Machine-learning estimates, not calculations

formula & method & work of separation per unit area [J/m²] \\
\hline
C2/c Ta$_{2}$O$_{5}$(100)/P3$_{2}$21 SiO$_{2}$(10-11) junction & ML-r2SCAN+rVV10 & 2.1 \\